Properties predicted by machine learning for real and hypothetical materials:

crystal; space group; functional; birefringence (λ = 589 nm)
rubidium strontium chloride Rb2SrCl4; Pbam, No. 55; ML-r²SCAN+rVV10 shifted to the HSE06 gap; 0.0090
BaReI2Cl4; P-1, No. 2; ML-r²SCAN+rVV10 shifted to the HSE06 gap; 0.33
Ra3TeS2; Fdd2, No. 43; ML-r²SCAN+rVV10 shifted to the HSE06 gap; 0.0100
C5H7P3OS2; P-1, No. 2; ML-r²SCAN+rVV10 shifted to the HSE06 gap; 0.26